# Predictions of a model fitted to DFT for possibly hypothetical materials (not first-principles results)

## Hf-W-Mn compound HfWMn4 (Amm2)
ML-r2SCAN meta-GGA results
ħω_p,min: 1.31 eV

## strontium manganese nitride Sr9Mn3N2 (P-3m1)
ML-r²SCAN+rVV10 results
ħω_p,min: 1.09 eV

## LaTl3SbPt2 (P31m)
ML-r2SCAN meta-GGA results
ħω_p,min: 2.48 eV

## terbium aluminum germanide TbAl3Ge3 (R-3)
ML-r2SCAN meta-GGA results
ħω_p,min: 1.11 eV

## Sc2Co3Pt (P63/mmc)
ML-r2SCAN meta-GGA results
ħω_p,min: 2.67 eV

## Ti-Pt-In compound Ti5Pt4In (Pmmm)
ML-r2SCAN meta-GGA results
ħω_p,min: 2.69 eV

## Ag-Au-Zn compound Ag2Au4Zn5 (P2/m)
ML-r2SCAN meta-GGA results
ħω_p,min: 5.78 eV

## Ni-Rh-Pt compound Ni2RhPt3 (Cmmm)
ML-r2SCAN meta-GGA results
ħω_p,min: 5.41 eV

## yttrium nickel iridium germanide Y2Ni4IrGe3 (P-4m2)
ML-r2SCAN meta-GGA results
ħω_p,min: 2.62 eV

## La-Au-In compound LaAu2In5 (P-31m)
ML-r2SCAN meta-GGA results
ħω_p,min: 3.53 eV

## vanadium manganese boride V3MnB2 (Cmmm)
ML-r2SCAN meta-GGA results
ħω_p,min: 2.38 eV

## Pr-Y-Zn-Pd compound PrY4Zn3Pd (P-4)
ML-r2SCAN meta-GGA results
ħω_p,min: 2.10 eV

## Mo3Cu2Ge4 (C2/m)
ML-r2SCAN meta-GGA results
ħω_p,min: 1.81 eV

## Sc2Hf6N9 (P-31m)
ML-r2SCAN meta-GGA results
ħω_p,min: 3.74 eV

## Zr5Sn3C (P63/mcm)
ML-r2SCAN meta-GGA results
ħω_p,min: 2.04 eV

## Mn3Cu4Ir15 (C2/c)
ML-r2SCAN meta-GGA results
ħω_p,min: 2.04 eV